Machine-learning estimates, not calculations

| Compound | Symmetry | Case | Theory | Result |
|---|---|---|---|---|
| Pt | Fm-3m | Pd on Pt moving with a neighbouring V_Pt, fcc | surrogate r2SCAN | long-range migration barrier 1.33 eV |
| GaP | - | diffusing Se interstitials [0], zinc-blende | ML-predicted HSE06 | migration barrier 1.07 eV |
| 4H-SiC | - | Co(i) carrying total charge 0 | ML-r2SCAN | migration enthalpy 1.44 eV |
| GaN | P63mc | interstitial Ag diffusion, wurtzite, charge +1 | surrogate r2SCAN | hopping barrier for long-range diffusion 0.76 eV |
| ZrO2 | P42/nmc | interstitial Al atoms carrying total charge +3, tetragonal | estimated r2SCAN | migration barrier 2.17 eV |
| TiO2 | P42/mnm | P_O–V_O pair [+1], rutile | surrogate HSE06 | migration enthalpy 1.82 eV |
| C | Fd-3m | Pd substituting C and migrating via a C vacancy [0], diamond-cubic | surrogate r2SCAN | rate-limiting migration barrier 8.25 eV |
| Sc2O3 | Ia-3 | 0 state of interstitially diffusing Sn, bixbyite | estimated r2SCAN | migration barrier 1.31 eV |
| Si3N4 | P63/m | Ta interstitial in charge state 0, β-phase | ML-r2SCAN | migration barrier 1.12 eV |
| SnO2 | P42/mnm | Ti interstitial with charge +2, rutile | ML-r2SCAN | rate-limiting migration barrier 1.12 eV |
| rock-salt TaC | - | vacancy-mediated P_Ta (V_Ta partner) | ML-predicted r2SCAN | energy barrier for diffusion (excluding formation) 4.53 eV |
| Ag | Fm-3m | Pd_Ag-V_Ag pair, fcc | surrogate r2SCAN | diffusion barrier 0.73 eV |
| Ga2O3 | C2/m | Cr(i) in the +1 charge state, β-phase | ML-HSE06 | migration enthalpy 0.4 eV |
| rhombohedral LiTaO3 | - | Sb atom at an interstitial site in the +3 charge state | ML-r2SCAN | energy barrier for diffusion (excluding formation) 2.02 eV |
| ZnSe | - | diffusing P interstitials with charge +1, zinc-blende | ML-HSE06 | diffusion barrier 0.86 eV |
| Y2O3 | Ia-3 | Se migration by the vacancy mechanism, bixbyite, on O's site, paired with a vacancy of O, charge +2 | ML-r2SCAN | diffusion barrier 2.18 eV |
| ZnTe | - | S atom at an interstitial site with charge -2, zinc-blende | ML-estimated r2SCAN | activation energy for migration 1.32 eV |
| La2O3 | P-3m1 | Cl(O) diffusing via V(O) with charge +1, hexagonal | ML-predicted r2SCAN | kinetic barrier to long-range diffusion 2.62 eV |
| Ge | - | Re on the Ge site paired with a Ge vacancy in the +2 charge state, diamond-cubic | estimated HSE06 | hopping barrier for long-range diffusion 1.64 eV |
| ZnS | F-43m | migration of interstitial tantalum, zinc-blende, charge +2 | ML-r2SCAN | migration enthalpy 1.19 eV |
| Si | Fd-3m | interstitial C in charge state +2, diamond-cubic | ML-estimated HSE06 | hopping barrier for long-range diffusion 0.9 eV |
| BN | P63/mmc | Ru atom at an interstitial site in charge state +2, hexagonal | ML-estimated r2SCAN | migration enthalpy 0.64 eV |
| HfSiO4 | I41/amd | phosphorus migration by the vacancy mechanism, zircon-type, on O's site, paired with a vacancy of O, charge +3 | estimated r2SCAN | migration barrier 2.48 eV |
| orthorhombic YF3 | - | Cu(i)^+2 | ML-r2SCAN | migration barrier 1.66 eV |